{"formula": "Zn2Sn3Nb2O13", "sg": "P21/c", "xc": "ML-r2SCAN", "shear modulus of elasticity [GPa]": 77}
{"formula": "a-Si–Hf–Al–O–N (33.8 at.% Si, 4.9 at.% Hf, 2 at.% Al, 16.6 at.% O and 42.6 at.% N)", "xc": "ML-r2SCAN+rVV10", "remark": "a learned potential made the glass", "Young's modulus [GPa]": 196}
{"formula": "CdGaON", "sg": "Pca21", "case": "(100) surface", "xc": "ML-r2SCAN+rVV10", "IP [eV]": 5.5}
{"formula": "amorphous Ti41Nb36La23 oxide", "xc": "ML-r2SCAN+rVV10", "remark": "a learned potential made the glass", "energy of formation ΔE_f [eV per atom]": -3.3}